These calculated values have been blurred a little, so none is exact.

We consider the GaSe/BiI3 vdW heterojunction (remark: this method failed a lab check: barrier for holes), for which the approximate r²SCAN+rVV10 with HSE06 band edges hole barrier from the bottom layer into the top layer is about -0.7 eV.
Based on approximate DFT-r2SCAN, the diffusional activation energy for Si migration by the vacancy mechanism in Ru (P63/mmc, hcp, on Ru's site, paired with a vacancy of Ru) is estimated at 4.1 eV.
Note on SnS2 on HfNI: electron barrier from the bottom layer into the top layer with approximate r²SCAN+rVV10 with HSE06 band edges is about -0.8 eV.
With approximate DFT-r2SCAN, the metastable (4+/3+) charge transition level above the VBM for the (F_O–C_O) defect complex in monoclinic ZrO2 is 1.30 eV.
The approximate PBE0 prediction for the E_bind ((Si_B-v_B)^1- formed from Si_B^1+ + v_B^2-, > 0 is attractive) of the (v_B–Si_B) defect complex in cubic BN is about 2.06 eV.
The approximate DFT-r2SCAN minimum energy found with respect to the nearest pair for charge +1 and defect–defect distance 4.47 Å for the (Si_Ga–In_Ga) defect complex in monoclinic Ga2O3 is 0.13 eV.
Note that the approximate DFT-r2SCAN partitioning energy (bulk Si minus bulk Si0.75Ge0.25) for Cl as an interstitial at the interface of Si on Si0.75Ge0.25(001) (1.66×10¹⁴ per cm²) (remark: the alloy is an ordered stand-in) is about 0.04 eV.
For Sc on Hf's site next to Zr on Hf's site in monoclinic HfO2 (P21/c), approximate PBE0 gives the E_bind ((Sc_Hf-Zr_Hf)^0 formed from Sc_Hf^0 + Zr_Hf^0, > 0 is attractive) as -0.15 eV.
Question: For Se substituting for As at the Al0.5Ga0.5As/GaAs(001) heterointerface (impurity sheet density 1.56×10¹⁴ cm⁻²), what is the E_seg (relative to bulk GaAs) in approximate DFT-r2SCAN? Answer: about -0.1 eV.
System: Mg on Si's site next to N on O's site in α-quartz SiO2 (P3221) (remark: Mg_Si–N_O can rearrange into a lower defect); functional: approximate DFT-HSE06; (1+/0) charge transition level above the VBM: 2.31 eV.
